# Predictions of a model fitted to DFT (not first-principles results)

With ML-r2SCAN+rVV10, we obtain for HgZnTe2 in P-4m2, no. 115 a predicted E_g of 0.48 eV.

With ML-r2SCAN+U, we obtain for Ni16ZrSi15O48 in P1, no. 1 a predicted E_g of 3.66 eV.